Estimates for ideal, clean interfaces

We ran surrogate r²SCAN+rVV10 on Fd-3m Ge(110) on I41/a SrAu2O4(110) and found that its work of interfacial separation is 2.62 J m⁻².